Ba2ZnO3 (001) covered by Nb3Te4 (10-10)
functional: ML-r2SCAN+rVV10 with HSE06 band edges
remark: this method failed a lab check
electron barrier: 1.00 eV

I-4 Ni3P(110) on Immm Rb2PtS2(011), fit 2
functional: ML-r2SCAN+rVV10 with HSE06 band edges
remark: this method failed a lab check
electron barrier: 1.04 eV